Ga1 In2 Sb3 (I-4m2, no. 119), Sb-on-In antisite | ML-r2SCAN+rVV10 with HSE06 band edges (remark: further charges may be stable) | (+/0) charge transition level above the VBM: 0.38 eV
chalcopyrite BeSnP2, P monovacancy | ML-DD-RSH-CAM (remark: further charges may be stable) | (+/0) charge transition level above the VBM: 0.74 eV
Er2MgS4 (Fd-3m), interstitial Mg | ML-HSE06 (remark: further charges may be stable; 4f levels left out) | (+/0) charge transition level above the VBM: 2.75 eV
BaAu2O4 (I41/a), Y on Ba's site | ML-HSE06 (remark: further charges may be stable) | (+/0) charge transition level above the VBM: 2.48 eV